A fitted model's guesses for known or invented materials (not simulated directly):

When the (11-26) surface of Nd5S4 (R-3m) is calculated with an ML model of the study of adsorption in HSE06 (starting from r2SCAN's structures), the H adsorption energy (HSE06) is -0.93 eV. We ran ML-RPBE on Ca2LaMg3 (112) (P4/mmm, No. 123) and found that its RPBE ΔE_ads(*H) is -0.65 eV. When Ba16LaIn7Mo8O48 (I4/mmm) is calculated with ML-r2SCAN+U, the ΔH_f is -2.67 eV atom⁻¹. We ran ML-r2SCAN on La2Tb2MnGa5Pt9 (C2/m, No. 12) and found that its incompressibility is 133 GPa. We ran ML-r2SCAN on La6GeZr3F2 (C2/m, No. 12) and found that its Drude plasma frequency is 2.10 eV. When magnesium metagermanate (011) (Cmcm, No. 63) (from the bulk band edges) is calculated with ML-HSE06, the valence band maximum below the vacuum level is 9.37 eV. We ran ML-r2SCAN on Sr2BeSe3 (Cmce, No. 64) and found that its incompressibility is 46.2 GPa. We ran ML-r2SCAN on Re3Hf on amorphous HfO2, with 2 O/nm² at the interface (remark: a learned potential made the glass) and found that its unrelaxed work of separation is 3.65 J/m2.